Estimates for ideal, clean interfaces

compound  functional  work of separation W_sep [J/m²]
ErMg(110)/LaRh2(110) stack  ML-predicted r2SCAN+rVV10  3.18
Cmcm YSi(010) on Fm-3m ThN(110)  ML-predicted r2SCAN+rVV10  1.92
HgCdO2(010)/HfS2(0001) stack  ML-predicted r2SCAN+rVV10  0.38
IrO2(110)/CrB4(100) stack  ML-predicted r2SCAN+rVV10  3.83
Ho(10-11)/Pt2Ge(10-10) stack  ML-predicted r2SCAN+rVV10  4.13
PtSb(10-10)/BaNb4O6(001) stack  ML-predicted r2SCAN+rVV10  0.93
YGe3(010)/Ni3Sn4(001) stack  ML-predicted r2SCAN+rVV10  2.16
bcc W(110)/LaZn(100) stack  ML-predicted r2SCAN+rVV10  3.7